Properties predicted by machine learning for known or invented materials (not calculations).

[ML-r²SCAN] ordered Ba0.75Sr0.1875Ca0.0625 (P4/mmm): Debye characteristic temperature = 115 K